Task: estimate the ML-r2SCAN meta-GGA result for InPt5Sb (space group P4/mmm).
Answer: intraband plasma frequency 3.03 eV

Q: What does ML-r2SCAN meta-GGA give for AlCr8Zr3 (space group P1)?
A: The intraband plasma frequency is 1.52 eV.